tetragonal TiMn₂O₄ in P4₂/mbc, neutral oxygen-site vacancy, O-rich
functional: ML-r2SCAN
E_f: 5.32 eV

orthorhombic Al₃Si₂Bi₃O₁₆ in Cmmm, neutral bismuth-site vacancy, Bi-rich
functional: ML-r2SCAN
E_f: 8.50 eV

rhombohedral Si₉O₂N₄ in R3m, neutral nitrogen-site vacancy, N-rich
functional: ML-r2SCAN
E_f: 5.04 eV

monoclinic Mn₂NbTe₃ in P2₁/m, neutral niobium-site vacancy, Nb-rich
functional: ML-r2SCAN+rVV10
E_f: 1.60 eV

orthorhombic Mo₂NiPt₃ in Pmm2, neutral nickel-site vacancy, Ni-rich
functional: ML-r2SCAN
E_f: 1.78 eV

rhombohedral Ta₆Zn₇ in R3̄m, neutral zinc-site vacancy, Zn-rich
functional: ML-r2SCAN
E_f: 2.23 eV

rhombohedral AlPO₃ in R3̄, neutral oxygen-site vacancy, O-rich
functional: ML-r2SCAN
E_f: 5.59 eV

K2OsO3 in P63/m, neutral O vacancy, O-rich
functional: ML-r2SCAN
E_f: 3.84 eV

monoclinic RbAu₂Bi₂ in C2/m, neutral bismuth-site vacancy, Bi-rich
functional: ML-r2SCAN+rVV10
E_f: 0.83 eV

cubic lanthanum arsenide in F4̄3m, neutral arsenic-site vacancy, As-rich
functional: ML-r2SCAN+rVV10
E_f: 3.97 eV

monoclinic LaTiNbO₆ in P2₁/c, neutral oxygen-site vacancy, O-rich
functional: ML-r2SCAN
E_f: 5.77 eV

rhombohedral BaSrRhZn in R3m, neutral barium-site vacancy, Ba-rich
functional: ML-r2SCAN
E_f: 2.01 eV